According to ML-r2SCAN, the (111) surface of monoclinic Cs2Hg2Te2S [C2/m] (from the bulk band edges) has an ionization energy of 4.25 eV.
At the ML-HSE06 level, the (112) surface of tetragonal SrAl4Sb2O12 [I4/m] (from the bulk band edges) shows an ionization energy of 8.31 eV.
According to ML-r2SCAN, the (10-11) surface of trigonal Li2ThF6 [P321] (from the bulk band edges) has an ionization energy of 9.90 eV.
According to ML-r²SCAN+U, the (010) surface of monoclinic BaCoSi2O6 [C2/c] (from the bulk band edges) has an ionization energy of 5.73 eV.
According to ML-HSE06, the (010) surface of orthorhombic Li6YCu3TeO5 [Pccn] (from the bulk band edges) has an ionization energy of 4.12 eV.
According to ML-HSE06, the (10-1) surface of double perovskite Sc2NiMnO6 (from the bulk band edges) has an ionization energy of 6.88 eV.
According to ML-r2SCAN, the (001) surface of monoclinic Nd4Zn3Si7O23 [C2] (from the bulk band edges) (remark: 4f levels left out) has an ionization energy of 6.93 eV.
At the ML-HSE06 level, the (010) surface of monoclinic Sb3AsTe6 [Cm] (from the bulk band edges) shows an ionization energy of 4.82 eV.
According to ML-HSE06, the (10-11) surface of rhombohedral ScW(PO4)3 [R-3] (from the bulk band edges) has an ionization energy of 10.10 eV.
At the ML-HSE06 level, the (001) surface of orthorhombic LiAlF4 [Cmcm] (from the bulk band edges) shows an ionization energy of 11.23 eV.
According to ML-HSE06, the (101) surface of Ca9Al2Sb12 [P21] (from the bulk band edges) has an ionization energy of 4.26 eV.
At the ML-r2SCAN level, the (100) surface of orthorhombic CaB4O7 [Cmcm] (from the bulk band edges) shows an ionization energy of 8.07 eV.
At the ML-HSE06 level, the (331) surface of Ba2FeNbO6 [Fm-3m] (from the bulk band edges) shows an ionization energy of 6.73 eV.
According to ML-r²SCAN+U+rVV10, the (001) surface of orthorhombic Mn(OH)I [Pnma] (from the bulk band edges) has an ionization energy of 5.77 eV.
According to ML-r²SCAN+rVV10, the (010) surface of orthorhombic BaSrZnSb2 [Cmc2_1] (from the bulk band edges) has an ionization energy of 2.52 eV.
According to ML-HSE06, the (011) surface of orthorhombic Ca(SCTa)F [Pnma] (from the bulk band edges) has an ionization energy of 5.31 eV.
At the ML-r2SCAN level, the (010) surface of monoclinic Na3SiH7 [C2/m] (from the bulk band edges) shows an ionization energy of 4.43 eV.
According to ML-r²SCAN+U, the (112) surface of monoclinic MgVP4O12 [C2/c] (from the bulk band edges) has an ionization energy of 5.44 eV.
At the ML-r²SCAN+rVV10 level, the (100) surface of tetragonal Li2GaAlS4 [I-4] (from the bulk band edges) shows an ionization energy of 7.46 eV.
According to ML-r²SCAN+U, the (011) surface of Sb2O3 [P212121] (from the bulk band edges) has an ionization energy of 5.63 eV.
According to ML-HSE06, the (20-1) surface of monoclinic Ga5CuSb4Se4 [P2_1] (from the bulk band edges) has an ionization energy of 5.20 eV.
At the ML-r2SCAN level, the (11-20) surface of hexagonal Th5Si3O13 [P6_3/m] (from the bulk band edges) shows an ionization energy of 3.28 eV.
According to ML-HSE06, the (110) surface of cubic Ra2YNbO6 [Fm-3m] (from the bulk band edges) has an ionization energy of 6.60 eV.
According to ML-HSE06, the (11-1) surface of monoclinic Cu2InBSe4 [C2/c] (from the bulk band edges) has an ionization energy of 5.49 eV.